CuMgP2O7 (P2_1/c) / ML-r2SCAN / effective mass of electrons: 27.2 m0